Values estimated by a neural network for possibly hypothetical materials:

non-crystalline Te₀.₅₉Ti₀.₄₁Ox; ML-r²SCAN with HSE06's shift (remark: a learned potential made the glass; this method failed a lab check); estimated Tauc gap: 3.6 eV
amorphous Hf48Ta43Al9 oxide; ML-r²SCAN with HSE06's shift (remark: a learned potential made the glass; this method failed a lab check); estimated Tauc gap: 4.9 eV